{"compound": "Cs2Na2La3PuCd2S10", "space_group": "P1", "method": "ML-hybrid DFT (HSE06)", "electronic contribution to the dielectric constant": 4.50}
{"compound": "monoclinic ZrThSc3CSb4", "space_group": "Cm", "system": "(101) surface plane", "method": "ML-DFT (r2SCAN)", "surface energy [J/m^2]": 0.82}
{"compound": "cubic Rh7Hf2Sc6", "space_group": "Fm-3m", "method": "ML-DFT (r2SCAN)", "E_form [eV/atom]": -0.96}
{"compound": "Ge(111)–Ca5Au2 interface", "method": "ML-r2SCAN with HSE06 band edges", "remark": "this method failed a lab check", "Schottky barrier height for electrons [eV]": 0.47}
{"compound": "hexagonal Ir3Zr3Hf2", "space_group": "P63/mcm", "method": "ML-DFT (r2SCAN)", "plasma energy ħω_p [eV]": 2.85}
{"compound": "monolayer GeS on Rh(100)", "method": "ML-r2SCAN+rVV10 with HSE06 band edges", "remark": "this method failed a lab check", "Schottky barrier height for electrons [eV]": 0.76}
{"compound": "rhombohedral KBSe2", "space_group": "R-3c", "method": "ML-DFT (r2SCAN)", "static dielectric constant": 6.9}
{"compound": "CaTi3N4", "space_group": "R-3m", "method": "ML-DFT (r2SCAN)", "G [GPa]": 175}
{"compound": "MnAl2Sn", "space_group": "P4/nmm", "system": "(001) surface", "method": "ML-DFT (r2SCAN)", "workfunction [eV]": 4.62}
{"compound": "cubic Pt3Mg3Ge4", "space_group": "Im-3m", "method": "ML-DFT (r2SCAN)", "plasma energy ħω_p [eV]": 3.75}
{"compound": "amorphous SiO2/HfO2 interface modified by an oxide layer of 75 at.% W and 25 at.% Gd on a cation basis", "method": "ML-DFT (r2SCAN)", "remark": "a learned potential made the glass; this method failed a lab check; the HfO2 is largely crystalline", "threshold voltage shift ΔVth [V]": -0.224}
{"compound": "TeO2(101)/BaMgF4(010) interface", "method": "ML-r2SCAN+rVV10", "remark": "this method failed a lab check", "work of separation per unit area [J/m^2]": 0.40}
{"compound": "a-Nb0.9Al0.1O2.4 deposited on WSe2 monolayer", "method": "ML-r2SCAN with hybrid band edges", "remark": "a learned potential made the glass; this method failed a lab check", "conduction-edge offset (insulator relative to the semiconductor) [eV]": -0.45}
{"compound": "orthorhombic NiCo2Si6", "space_group": "Immm", "method": "ML-DFT (r2SCAN)", "predicted band gap [eV]": 0.00}
{"compound": "tetragonal Au2Pd2Ni2La3", "space_group": "I-4m2", "method": "ML-DFT (r2SCAN)", "bulk modulus B0 [GPa]": 90}
{"compound": "monoclinic CaCoSe2", "space_group": "Cm", "system": "calcium interstitial (Ca_i), in the growth that favours it most", "method": "ML-r2SCAN with HSE06 band edges", "remark": "further charges may be stable", "formation energy with the Fermi level at midgap [eV]": 2.62}